Estimates from a network trained on simulations for real and hypothetical materials (not first-principles results):

Within ML-HSE, YHo3Te4S2 (space group No. 148) (remark: 4f levels left out) is found to have an estimated least direct gap of 1.87 eV.
SrNbO(IO3)5 (space group No. 160) was studied in ML-r²SCAN, where its estimated least direct gap equals 3.17 eV.
Within ML-r²SCAN, CsAlF4 (space group No. 14) is found to have an estimated least direct gap of 7.96 eV.
Ca2ZnN2 (space group No. 139) was studied in ML-r²SCAN, where its estimated least direct gap equals 1.33 eV.
Within ML-HSE, BaCoMoF7 (space group P21/c) is found to have an estimated least direct gap of 3.95 eV.
Ag2RuCl6 (space group No. 2) was studied in ML-r²SCAN+rVV10, where its estimated least direct gap equals 0.34 eV.
GdInTeO6 (space group No. 149) was studied in ML-r²SCAN, where its estimated least direct gap equals 3.43 eV.
InSbS (space group No. 62) was studied in ML-HSE, where its estimated least direct gap equals 1.54 eV.
Within ML-r²SCAN, NdY3Se6 (space group No. 11) (remark: 4f levels left out) is found to have an estimated least direct gap of 1.02 eV.
Within ML-GW (G0W0@r²SCAN), PbFe2O3F2 (space group P31m) is found to have an estimated least direct gap of 3.18 eV.
HgGa2Se2Te2 (space group C2/m) was studied in ML-r²SCAN, where its estimated least direct gap equals 0.87 eV.
Ra2Hf3O8 (space group No. 166) was studied in ML-HSE, where its estimated least direct gap equals 5.31 eV.
Within ML-HSE, RaYb4Ge3Si2O17 (space group No. 11) is found to have an estimated least direct gap of 4.55 eV.
Within ML-r²SCAN, Sc(IO3)(SeO4) (space group No. 143) is found to have an estimated least direct gap of 3.70 eV.
Within ML-r²SCAN, BiNi2O2(AsO4) (space group No. 62) is found to have an estimated least direct gap of 2.34 eV.
Within ML-r²SCAN, Fr2LiRh3F12 (space group No. 160) is found to have an estimated least direct gap of 1.50 eV.
Within ML-HSE, Na2LiInSb2 (space group No. 72) is found to have an estimated least direct gap of 0.85 eV.
Within ML-r²SCAN, ZnAl2SiN4 (space group No. 82) is found to have an estimated least direct gap of 3.96 eV.
Cu3ZrO5 (space group No. 2) was studied in ML-r²SCAN+U, where its estimated least direct gap equals 1.21 eV.
Within ML-HSE, TbY3Br6 (space group No. 10) (remark: 4f levels left out) is found to have an estimated least direct gap of 1.05 eV.
KVH2Cl8 (space group P-1) was studied in ML-HSE, where its estimated least direct gap equals 1.91 eV.
V2MoWO11 (space group No. 15) was studied in ML-r²SCAN+D4, where its estimated least direct gap equals 1.47 eV.
Sr2CaMoO6 (space group No. 225) was studied in ML-r²SCAN, where its estimated least direct gap equals 2.59 eV.
Within ML-r²SCAN+rVV10, CsAlSnS4 (space group No. 82) is found to have an estimated least direct gap of 3.25 eV.
RhScGe12O26 (space group No. 12) was studied in ML-r²SCAN+U, where its estimated least direct gap equals 1.32 eV.
LaCuTeSe (space group No. 166) was studied in ML-r²SCAN+rVV10, where its estimated least direct gap equals 1.37 eV.
Within ML-HSE, ordered BiTe0.5Se2.5 (space group No. 59) is found to have an estimated least direct gap of 0.81 eV.
Rb11Mg2Au6Cl33 (space group No. 221) was studied in ML-HSE, where its estimated least direct gap equals 1.95 eV.
C9H13N5O3 (space group No. 2) was studied in ML-HSE, where its estimated least direct gap equals 4.15 eV.
Within ML-HSE, Cs2SiAs2 (space group No. 72) is found to have an estimated least direct gap of 1.96 eV.
Within ML-HSE, LaTeBr (space group Pnma) is found to have an estimated least direct gap of 1.59 eV.
Within ML-r²SCAN, Na2TlRhO4 (space group No. 25) is found to have an estimated least direct gap of 0.88 eV.